{"compound": "Zn2Fe2Tc2O9", "space_group": "Pa-3, #205", "method": "ML-r²SCAN", "predicted VBM–CBM gap [eV]": 0.90}
{"compound": "trigonal BaMg2P2(10-11)/trigonal Si3N4(10-10) heterojunction", "method": "ML-r²SCAN+rVV10 with HSE06 band edges", "valence-band offset (BaMg2P2 minus Si3N4) [eV]": 1.58}
{"compound": "BaSrSc2Sb2", "space_group": "P-31m", "system": "(11-20) surface", "method": "ML-RPBE", "E_ads(N) from RPBE [eV]": -2.24}
{"compound": "Rb3Sr2VO4F4", "space_group": "P-1, #2", "system": "point defect Va_V", "method": "ML-DD-RSH-CAM", "remark": "further charges may be stable", "acceptor ionization energy (-/0) [eV]": 4.52}